Machine-learning estimates for real and hypothetical materials (not simulated directly)

According to an ML model of a dielectric-dependent hybrid+SOC, LaScO3/NaTaO3, pseudomorphic on PrScO3(001) (remark: this method failed a lab check) has a valence band offset Ev(LaScO3) − Ev(NaTaO3) of -0.02 eV.
At the ML-r2SCANh level, Hf2Ti2Ge3Pb4O18 in Pm shows a static dielectric constant κ of 51.1.
According to ML-r2SCAN meta-GGA, amorphous Ta54Si46 oxynitride with 22% N (remark: a learned potential made the glass) has a formation energy E_f of -2.43 eV atom⁻¹.
According to ML-r2SCAN+rVV10 with HSE06 band edges, the ZnAl2O4 (001)–Ir (111) interface has an n-type SBH of 3.15 eV.
At the ML-r2SCAN+rVV10 level, monolayer phosphorene on IrO2(110) shows an energy per unit area to separate the interface into unrelaxed slabs of 2.65 J/m^2.
According to ML-r2SCAN with HSE06 band edges, the Zr2Si–β-Ga2O3 (001) interface (remark: this method failed a lab check) has an n-type SBH of -0.05 eV.
According to ML-r2SCAN+rVV10 with HSE06 band edges, the TiN (100)–HfSe2 monolayer interface (remark: this method failed a lab check) has an n-type SBH of 0.14 eV.
At the ML-HSE06, on the structure from r2SCAN+rVV10 level, Al3In3SiS8 in P222 shows a high-frequency dielectric constant (HSE06) of 6.82.
According to ML-r2SCAN with hybrid band edges, a WS2 monolayer channel with an a-Lu0.9Ti0.1O1.55 dielectric (remark: a learned potential made the glass; this method failed a lab check) has a ΔEc (Lu0.9Ti0.1O1.55 relative to WS2) of 2.75 eV.
According to ML-r2SCAN meta-GGA, Nd3CuSnS7 in P63 (remark: without LO-TO splitting) has a maximum zone-center phonon frequency (no LO-TO splitting) of 388 1/cm.
According to ML-r2SCAN+rVV10, NbTiCa2O6 in P21/m (remark: without LO-TO splitting) has a maximum zone-center phonon frequency (no LO-TO splitting) of 782 1/cm.
According to ML-r2SCAN+rVV10, the (0 0 1) face of Sc2AgLiSe4 in P2/m (from the bulk band edges) has an IP of 4.45 eV.
At the ML-RPBE level, the (2 0 -3) face of AsP3Rh20 in C2/m shows a workfunction of 4.72 eV.
According to ML-r2SCAN+rVV10, BiLi2Cs in P-3m1 has an average electron effective mass of 0.166 m0.
According to ML-r2SCAN+rVV10, Hf27.2Y3.7Si3.1O66 glass (remark: a learned potential made the glass) has an E-modulus of 139 GPa.
According to ML-r2SCAN with HSE06 band edges, an antimony antisite on the sulfur site (Sb_S) in Cr5SbS4 in Cmc21 (growth conditions most conducive to defect formation) (remark: further charges may be stable) has a defect formation energy at mid-gap of 0.99 eV.
According to ML-r2SCAN meta-GGA, a neutral titanium vacancy defect (Vac_Ti) in Th2Ti in P6/mmm (in the titanium-rich limit) has a defect formation enthalpy ΔHf of 1.47 eV.
According to an ML model of the study of adsorption in HSE06 (starting from r2SCAN's structures), the (2 1 0) face of AgTiSi in Pnma has a hydrogen adsorption energy calculated with the HSE06 hybrid functional of -0.49 eV.
At the ML-r2SCAN meta-GGA level, the Ag3Sb–ZnTe (001) interface shows an energy per unit interface area of 0.51 J/m^2.
At the ML-r2SCAN+rVV10 level, monolayer h-BN on Td-WTe2 shows an energy per unit area to separate the interface into unrelaxed slabs of 0.25 J/m^2.
According to ML-r2SCAN meta-GGA, potassium dititanate in Pbam has a shear modulus of 43.9 GPa.
According to ML-r2SCAN+rVV10 with HSE06 band edges, a MoSi2 (001)/CuPN2 (100) Schottky contact (remark: this method failed a lab check) has an n-type SBH of 2.09 eV.
According to ML-r2SCAN+rVV10, Bi8Sr2Se7S7 in C2/m has a compression modulus of 38.2 GPa.
According to ML-r2SCAN meta-GGA, Co2Zr5Th5 in P-3m1 has a compression modulus of 75 GPa.